Calculated results with some random noise added

According to approximate HSE06, the Li–F complex (Li_Ga–F_i) in wurtzite GaN in P6_3mc, hexagonal (remark: Li_Ga–F_i(0) can rearrange into a lower defect; Li_Ga–F_i can rearrange into a lower defect; F_i can rearrange into a lower defect) has a binding energy E_b (neutral defects, positive if bound) of 2.44 eV.
According to approximate HSE06, the Sc–Ti complex (Sc_Si–Ti_Si) in 4H-SiC has a binding energy E_b (Fermi energy at the valence band edge, positive if bound) of -0.04 eV.
At the approximate HSE06 level, the In–N complex (In_Hf–N_O) in monoclinic HfO2 in P2_1/c, monoclinic shows a binding energy E_b (In_Hf′ + N_O^•• → (In_Hf–N_O)^•, positive if bound) of 1.01 eV.
According to approximate HSE06, the Pt–vacancy complex (Pt_Si–Va_Si) in diamond cubic Si has a binding energy E_b (Fermi energy at mid-gap, positive if bound) of 3.51 eV.